Machine-learning estimates, not calculations

ML-HSE06 gives the As_O-N_i pair in HfZrO4 (Pc) (an ordered alloy) a binding energy (Fermi level at mid-gap) of 0.85 eV.
ML-predicted HSE06 gives nitrogen at an oxygen site beside nitrogen at an oxygen site in hexagonal La2O3 (P-3m1) a fixed-charge binding energy for N_O(+1) + N_O(+2) → N_O–N_O(+3) of 2.79 eV.
estimated HSE06 gives substitutional yttrium on the gallium sublattice paired with a gallium vacancy in beta-Ga2O3 (C2/m) a binding energy (positive if they attract) (Y_Ga(0) + v_Ga(+1) → Y_Ga–v_Ga(+1)) of 0.08 eV.
ML-HSE06 predicts that a complex of a cobalt atom at an interstitial site and a Si_i interstitial in silicon has a pair binding energy for a Fermi level at the valence band's top of -0.28 eV.
surrogate HSE06 predicts that interstitial Be next to interstitial Ni in polar orthorhombic HfO2 has a binding energy (positive if they attract) (Be_i(-2) + Ni_i(-2) → Be_i–Ni_i(-4)) of 0.39 eV.
ML-predicted HSE06 predicts that the Hf_Mo substitutional defect paired with the Mg_Mo substitutional defect at nearest-neighbour distance in molybdenite (MoS2) (P63/mmc) has a defect-pair binding energy for Hf_Mo(-1) + Mg_Mo(0) → Hf_Mo–Mg_Mo(-1) of 0.92 eV.
surrogate HSE06 predicts that a single Ba atom replacing Si paired with Se at a site normally held by O at nearest-neighbour distance in hafnon (HfSiO4) has a binding energy at E_F = mid-gap of 0.8 eV.
surrogate HSE06 predicts that a nearest-neighbor pair of a Zr atom occupying a B site and substitutional C on the N sublattice in bulk hexagonal BN has a binding energy of the pair in charge state +1 of 0.16 eV.
ML-HSE06 gives a complex of a single Be interstitial and the Hf_W substitutional defect at nearest-neighbour separation in 2H-WS2 (P63/mmc) a binding energy (positive if they attract) (Hf_W(-2) + Be_i(+2) → Hf_W–Be_i(0)) of 2.24 eV.
estimated HSE06 predicts that the Si vacancy paired with a single Cl atom replacing C at nearest-neighbour distance in 3C-SiC has a binding energy (attraction positive) for Cl_C(+2) + v_Si(-1) → Cl_C–v_Si(+1) of 4.91 eV.
ML-predicted HSE06 gives a nearest-neighbor pair of cadmium on the indium site and beryllium on the indium site in bixbyite In2O3 a complex binding energy, Be_In(-1) + Cd_In(-1) → Be_In–Cd_In(-2) of -0.24 eV.
ML-HSE06 gives the first-neighbour pair formed by Y at a site normally held by In and an empty P lattice site in zinc-blende InP a pair binding energy (Y_In(0) + v_P(-1) → Y_In–v_P(-1)) of 0.31 eV.